These calculated values have been blurred a little, so none is exact

When Al on Hf's site next to Ba on Hf's site in monoclinic HfO2 (P21/c) is calculated with approximate HSE06 (remark: the host may rearrange around Al_Hf–Ba_Hf(-1)), the transition level above valence band (-1/-3) is 2.7 eV.